{"formula": "a-ZrHfBaON (25.8 at.% Zr, 6.6 at.% Hf, 2.4 at.% Ba, 61.3 at.% O and 3.9 at.% N)", "xc": "ML-r2SCAN with HSE06's shift", "remark": "a learned potential made the glass; this method failed a lab check", "estimated Tauc gap [eV]": 4.3}
{"formula": "a-WYSrON (25.1 at.% W, 4.5 at.% Y, 2.6 at.% Sr, 33.9 at.% O and 33.9 at.% N)", "xc": "ML-r2SCAN with HSE06's shift", "remark": "a learned potential made the glass; this method failed a lab check", "estimated Tauc gap [eV]": 3.1}
{"formula": "a-LuBON (24.1 at.% Lu, 18.1 at.% B, 46.8 at.% O and 11 at.% N)", "xc": "ML-r2SCAN with HSE06's shift", "remark": "a learned potential made the glass; this method failed a lab check", "estimated Tauc gap [eV]": 4.6}
{"formula": "amorphous Si82Ni18 oxynitride with 82% N", "xc": "ML-r2SCAN with HSE06's shift", "remark": "a learned potential made the glass; this method failed a lab check", "estimated Tauc gap [eV]": 3.8}
{"formula": "amorphous Y-doped Al2O3 (5 cation % Y)", "xc": "ML-r2SCAN with HSE06's shift", "remark": "a learned potential made the glass; this method failed a lab check", "estimated Tauc gap [eV]": 5.7}
{"formula": "a-SiYBON (26.4 at.% Si, 8.2 at.% Y, 2.6 at.% B, 50.2 at.% O and 12.6 at.% N)", "xc": "ML-r2SCAN with HSE06's shift", "remark": "a learned potential made the glass; this method failed a lab check", "estimated Tauc gap [eV]": 5.4}
{"formula": "a-Sb-As-Si-Mg (37 at.% As, 12 at.% Si and 11 at.% Mg, balance Sb)", "xc": "ML-r2SCAN with HSE06's shift", "remark": "a learned potential made the glass; this method failed a lab check", "estimated Tauc gap [eV]": 0.6}
{"formula": "a-TiHfMgSiON (20.9 at.% Ti, 7.4 at.% Hf, 5.5 at.% Mg, 2.9 at.% Si, 53.8 at.% O and 9.5 at.% N)", "xc": "ML-r2SCAN with HSE06's shift", "remark": "a learned potential made the glass; this method failed a lab check", "estimated Tauc gap [eV]": 3.6}
{"formula": "amorphous Co65B35 oxide", "xc": "ML-r2SCAN with HSE06's shift", "remark": "a learned potential made the glass; this method failed a lab check", "estimated Tauc gap [eV]": 3.9}
{"formula": "a-Hf-Ge-O (cation ratio Hf:Ge = 70:30)", "xc": "ML-r2SCAN with HSE06's shift", "remark": "a learned potential made the glass; this method failed a lab check", "estimated Tauc gap [eV]": 5.3}
{"formula": "amorphous aluminum hafnium oxide (Al0.75Hf0.25O1.625)", "xc": "ML-r2SCAN with HSE06's shift", "remark": "a learned potential made the glass; this method failed a lab check", "estimated Tauc gap [eV]": 5.9}
{"formula": "amorphous Si53Zr30Sr17 oxide", "xc": "ML-r2SCAN with HSE06's shift", "remark": "a learned potential made the glass; this method failed a lab check", "estimated Tauc gap [eV]": 5.8}